Predictions of a model fitted to DFT for materials that may not exist

ML-r²SCAN+rVV10 with HSE06 band edges gives Pnnm OsP2(101) on R-3m Ca2AsI(10-14) a valence band discontinuity ΔE_v (positive if higher in OsP2) of 0.36 eV.

ML-r²SCAN+rVV10 with HSE06 band edges predicts that the SiO2(01-11) [P3221]/PtP2(100) [Pa-3] heterojunction, fit 2 has a valence band discontinuity ΔE_v (positive if higher in SiO2) of -3.30 eV.

ML-r²SCAN+rVV10 with HSE06 band edges gives the YF3(010) [Pnma]/Na2PtO2(001) [Immm] heterojunction a valence band discontinuity ΔE_v (positive if higher in YF3) of -6.25 eV.

ML-r²SCAN+rVV10 with HSE06 band edges gives P-3m1 MgAl2C2(0001) on P63/m Ba4Ta2O9(0001) a valence band discontinuity ΔE_v (positive if higher in MgAl2C2) of 1.73 eV.

ML-r²SCAN+rVV10 with HSE06 band edges gives F-43m GaP(110) on Fm-3m Li2O(111) a valence band discontinuity ΔE_v (positive if higher in GaP) of 0.32 eV.

ML-r²SCAN+rVV10 with HSE06 band edges predicts that the Ba2PbO4(110) [I4/mmm]/Si(100) [Fd-3m] heterojunction has a valence band discontinuity ΔE_v (positive if higher in Ba2PbO4) of -1.71 eV.

ML-r²SCAN+rVV10 with HSE06 band edges gives P-43m Cu3VSe4(110) on P-4m2 InGaAs2(100) [zincblende (110)] a valence band discontinuity ΔE_v (positive if higher in Cu3VSe4) of -0.24 eV.

ML-r²SCAN+rVV10 with HSE06 band edges predicts that the LiF(100) [Fm-3m]/OsP2(010) [Pnnm] heterojunction has a valence band discontinuity ΔE_v (positive if higher in LiF) of -3.59 eV.

ML-r²SCAN+rVV10 with HSE06 band edges predicts that the Co3O4(110) [Fd-3m]/InSe(0001) [P-6m2] heterojunction has a valence band discontinuity ΔE_v (positive if higher in Co3O4) of -1.11 eV.

ML-r²SCAN+rVV10 with HSE06 band edges predicts that the GdGaO3(100) [Pnma]/YPtSb(100) [F-43m] heterojunction, fit 3 (remark: 4f levels left out) has a valence band discontinuity ΔE_v (positive if higher in GdGaO3) of -4.23 eV.

ML-r²SCAN+rVV10 with HSE06 band edges gives Fm-3m CaS(100) on P-3m1 HfS2(0001) a valence band discontinuity ΔE_v (positive if higher in CaS) of 1.15 eV.

ML-r²SCAN+rVV10 with HSE06 band edges predicts that the Ta2O5(100) [C2/c]/MoS2(0001) [R3m] heterojunction has a valence band discontinuity ΔE_v (positive if higher in Ta2O5) of -2.96 eV.

ML-r²SCAN+rVV10 with HSE06 band edges gives the NbBO4(110) [I41/amd]/Mg2Ge(111) [Fm-3m] heterojunction a valence band discontinuity ΔE_v (positive if higher in NbBO4) of -3.96 eV.

ML-r²SCAN+rVV10 with HSE06 band edges gives the WS2(0001) [P63/mmc]/SrZrO3(010) [Pnma] heterojunction a valence band discontinuity ΔE_v (positive if higher in WS2) of 1.16 eV.

ML-r²SCAN+rVV10 with HSE06 band edges gives I41/amd TiO2(101) on I-42m Ag2BaGeS4(110) a valence band discontinuity ΔE_v (positive if higher in TiO2) of -3.22 eV.

ML-r²SCAN+rVV10 with HSE06 band edges predicts that the Cu2CdSiS4(010) [Pmn21]/BaO(100) [Fm-3m] heterojunction has a valence band discontinuity ΔE_v (positive if higher in Cu2CdSiS4) of -0.50 eV.